Estimated by a model fitted to DFT

[ML-estimated r2SCAN+rVV10] Pm-3m thallium chloride (110) with a P3_221 silica(10-10) overlayer: work of separation = 1.51 J/m²
[ML-estimated r2SCAN+rVV10] Fm-3m LuS(100) on Pn-3m SiC2N4(110) (remark: this method failed a lab check: work of separation): work of separation = 0.73 J/m²
[ML-estimated r2SCAN+rVV10] C2/c Ta6S(001) with a Pnnm copper diselenide (010) overlayer: work of separation = 4.22 J/m²
[ML-estimated r2SCAN+rVV10] Pm-3m YbIn(111) on Pmmn Cu3Sn(100): work of separation = 2.08 J/m²
[ML-estimated r2SCAN+rVV10] P-3m1 magnesium bromide (0001) with a R-3m barium orthovanadate (0001) overlayer: work of separation = 0.22 J/m²
[ML-estimated r2SCAN+rVV10] Pm-3m PdCu3(100) with a P6_3/mmc titanium(0001) overlayer: work of separation = 4.72 J/m²
[ML-estimated r2SCAN+rVV10] Pmn21 AgCu2PS4(010) on R-3m CaCN2(11-20): work of separation = 0.49 J/m²
[ML-estimated r2SCAN+rVV10] P6_3/mmc Ta2GaC(0001) with a Pm-3m CuAu3(111) overlayer: work of separation = 3.99 J/m²